Estimated by a model fitted to DFT

ML-r2SCAN+rVV10 run on Pnma SrNbO₃(100) on a P31c Si₃N₄(101̄0) substrate (remark: this method failed a lab check: work of separation) finished: work of separation = 2.7 J m-2
ML-r2SCAN+rVV10 run on Fm3̄m ZrO₂(111) on a P3₁21 BiPO₄(101̄0) substrate finished: work of separation = 1.2 J m-2
ML-r2SCAN+rVV10 run on Cmcm SrSn(010) on a P4₂/mnm MoO₂(101) substrate finished: work of separation = 1.8 J m-2
ML-r2SCAN+rVV10 run on Pm3̄n V₃Ge(111) on a R3̄ MgPSe₃(0001) substrate (remark: this method failed a lab check: work of separation) finished: work of separation = 3 J m-2
ML-r2SCAN+rVV10 run on Pm3̄m ScPt₃(111) on a P6₃/mmc MoTe₂(0001) substrate (remark: this method failed a lab check: work of separation) finished: work of separation = 1.2 J m-2
ML-r2SCAN+rVV10 run on R3̄c Al₂O₃(0001) on a R3̄m RbHoSe₂(101̄4) substrate finished: work of separation = 1.2 J m-2
ML-r2SCAN+rVV10 run on Cmcm TaB(010) on an Im3̄m W(100) substrate finished: work of separation = 8.7 J m-2
ML-r2SCAN+rVV10 run on P-31m Ta2N(0001) on Pm-3m TiIr3(100) finished: work of separation = 7.2 J m-2
ML-r2SCAN+rVV10 run on Fd3̄m LaMg₂(110) on a P6/mmm TaB₂(101̄1) substrate finished: work of separation = 2.7 J m-2
ML-r2SCAN+rVV10 run on Cmce Ga(001) on a P2₁/m PbTi₃O₇(100) substrate (remark: this method failed a lab check: work of separation) finished: work of separation = 0.7 J m-2
ML-r2SCAN+rVV10 run on P2₁/m ZrTe₃(001) on a P6/mmm LaGa₂(101̄2) substrate finished: work of separation = 1.3 J m-2
ML-r2SCAN+rVV10 run on Pm-3m CoGa(110) on R-3m LiCoO2(10-14) (remark: this method failed a lab check: work of separation) finished: work of separation = 1.6 J m-2
ML-r2SCAN+rVV10 run on P4/mmm TaRu(110) on a Pnma Ir₂Si(001) substrate finished: work of separation = 4.9 J m-2
ML-r2SCAN+rVV10 run on Ce(001) on LiCl(001) (rock salt structure) (remark: this method failed a lab check: a work of adhesion's change between two substrates) finished: work of separation = 0.4 J m-2
ML-r2SCAN+rVV10 run on Pm3̄m TbHg(111) on a P4/mmm TaRu(110) substrate finished: work of separation = 3.2 J m-2
ML-r2SCAN+rVV10 run on P6/mmm VB2(10-12) on I41/amd Mo2N(001) finished: work of separation = 4.9 J m-2
ML-r2SCAN+rVV10 run on Pm-3m HoMg(100) on Pna21 CdP2(100) (remark: this method failed a lab check: work of separation) finished: work of separation = 2.4 J m-2
ML-r2SCAN+rVV10 run on P2₁3 CoSi(100) on a Pna2₁ ZnCl₂(010) substrate (remark: this method failed a lab check: work of separation) finished: work of separation = 1 J m-2
ML-r2SCAN+rVV10 run on Im3̄m Li(100) on a Fm3̄m Li₃Sb(100) substrate (remark: this method failed a lab check: work of separation) finished: work of separation = 1 J m-2
ML-r2SCAN+rVV10 run on rhombohedral MoB2-type MoB₂(101̄4) with a Rh(111) overlayer (remark: this method has passed no lab check, and failed one on pairs that react) finished: work of separation = 4.3 J m-2
ML-r2SCAN+rVV10 run on P2₁/m In₆S₇(001) on a R3̄m RbLaSe₂(0001) substrate finished: work of separation = 0.3 J m-2
ML-r2SCAN+rVV10 run on Cmcm HfSi₂(021) on a P3̄m1 La₂O₂S(0001) substrate (remark: this method failed a lab check: work of separation) finished: work of separation = 1 J m-2
ML-r2SCAN+rVV10 run on Pnnm Pd₂B(101) on a P6₃/mmc WSe₂(0001) substrate (remark: this method failed a lab check: work of separation) finished: work of separation = 0.8 J m-2
ML-r2SCAN+rVV10 run on P6/mmm LaCu₂(0001) on a P6₃/mmc SrCuAs(101̄2) substrate (remark: this method failed a lab check: work of separation) finished: work of separation = 1.7 J m-2
ML-r2SCAN+rVV10 run on Fd3̄m PrMg₂(100) on an Im3̄m Na(100) substrate finished: work of separation = 0.9 J m-2
ML-r2SCAN+rVV10 run on P6₃/mmc Nb₄AlC₃(0001) on a Fd3̄m Si(100) substrate (remark: this method failed a lab check: work of separation) finished: work of separation = 3.8 J m-2
ML-r2SCAN+rVV10 run on F4̄3m HfPdSn(110) on an I4̄2d CuInSe₂(101) substrate finished: work of separation = 1.7 J m-2
ML-r2SCAN+rVV10 run on C2/m TaSb₂(101̄) on a P6₃/mmc Sc₂O₂S(0001) substrate (remark: this method failed a lab check: work of separation) finished: work of separation = 0.2 J m-2
ML-r2SCAN+rVV10 run on Pm-3m VIr3(100) on P21/c Ca3WO6(001) (remark: this method failed a lab check: work of separation) finished: work of separation = 2 J m-2
ML-r2SCAN+rVV10 run on Sr(111) on C(001) (diamond structure) (remark: this method failed its lab check) finished: work of separation = 2 J m-2
ML-r2SCAN+rVV10 run on Im3̄m Ta(111) on a Pm3̄m CoGa(111) substrate finished: work of separation = 5.1 J m-2
ML-r2SCAN+rVV10 run on P6₃/mmc Ti(0001) on a P6̄m2 MoC(112̄0) substrate finished: work of separation = 6.1 J m-2